Machine-learning estimates, not calculations

Heusler Co2MnGe(111) deposited on hexagonal TiSe(10-10) was studied in ML-estimated r2SCAN+rVV10, where its work of separation (WoS) equals 2.8 J m⁻².
hexagonal Co(0001) deposited on rhombohedral As(0001) was studied in ML-estimated r2SCAN+rVV10, where its work of separation (WoS) equals 1.6 J m⁻².
Pm-3m TiIr3(100) on Fm-3m Al(100) was studied in ML-estimated r2SCAN+rVV10, where its work of separation (WoS) equals 6.6 J m⁻².
Within ML-estimated r2SCAN+rVV10, P63/mmc Be(0001) on P213 PdGa(100) is found to have a work of separation (WoS) of 2.4 J m⁻².